Estimated by a model fitted to DFT

ML-predicted HSE06 run on 4H-SiC, Cl on C's site next to interstitial Fe finished: complex binding energy with E_F at the valence band's top = -2.11 eV
estimated r2SCAN run on tetragonal ZrO2, diffusing Ag interstitials in charge state +1 finished: energy barrier for diffusion (excluding formation) = 1.63 eV
ML-HSE06 run on monoclinic HfO2, Mn on Hf's site next to a vacancy of O finished: defect-pair binding energy for Mn_Hf(0) + v_O(+2) → Mn_Hf–v_O(+2) = 0.47 eV
surrogate HSE06 run on alpha-quartz SiO2, one Li atom in an interstitial position and K at a site normally held by Si side by side (remark: shallow levels aren't counted) finished: E(0/-1) − E_VBM = 2.33 eV
surrogate HSE06 run on wurtzite GaN in P63mc, single Ba atom replacing Ga directly beside a vacancy on the Ga sublattice (remark: shallow levels aren't counted) finished: (-1/-2) level measured from the valence band maximum = 2.2 eV
surrogate HSE06 run on corundum (Al2O3), Si substituting for Al next to an extra, interstitial N atom (remark: shallow levels aren't counted) finished: 0/-2 level relative to the VBM = 6.93 eV
estimated HSE06 run on Hf0.5Zr0.5O2 in hafnia's polar orthorhombic form, with Hf and Zr in alternate (001) planes, As_Hf substitution paired with yttrium substituting for hafnium finished: binding energy (positive if they attract) (As_Hf(-1) + Y_Hf(-1) → As_Hf–Y_Hf(-2)) = 0.01 eV
ML-HSE06 run on diamond (C), complex of S replacing a C atom and a Li_i interstitial finished: E_B (neutral) = 2.78 eV